Task: estimate the ML-r2SCAN+rVV10 result for amorphous Zn61Sb39 oxide (remark: a learned potential made the glass).
Answer: formation energy per atom (E_form) -1.6 eV per atom

Task: estimate the ML-r2SCAN+rVV10 result for amorphous (GeO2)0.52(ZrO2)0.36(CaO)0.12 (remark: a learned potential made the glass).
Answer: formation energy per atom (E_form) -2.6 eV per atom

Task: estimate the ML-r2SCAN+rVV10 result for amorphous (Ta2O5)0.623(Lu2O3)0.264(ZrO2)0.113 (remark: a learned potential made the glass).
Answer: formation energy per atom (E_form) -3.3 eV per atom

Task: estimate the ML-r2SCAN+rVV10 result for amorphous (Bi2O3)0.408(ZnO)0.592 (remark: a learned potential made the glass).
Answer: formation energy per atom (E_form) -1.3 eV per atom

Q: What does ML-r2SCAN+rVV10 give for amorphous Ge11Te47S42 (at.%) (remark: a learned potential made the glass)?
A: The formation energy per atom (E_form) is 0.0 eV per atom.

Q: What does ML-r2SCAN+rVV10 give for amorphous (Al2O3)0.68(Ta2O5)0.32 (remark: a learned potential made the glass)?
A: The formation energy per atom (E_form) is -3.1 eV per atom.

Task: estimate the ML-r2SCAN+rVV10 result for amorphous In8Sn6Se86 (at.%) (remark: a learned potential made the glass).
Answer: formation energy per atom (E_form) -0.1 eV per atom

Q: What does ML-r2SCAN+rVV10 give for amorphous (La2O3)0.341(Al2O3)0.209(SiO2)0.279(ZrO2)0.171 (remark: a learned potential made the glass)?
A: The formation energy per atom (E_form) is -3.5 eV per atom.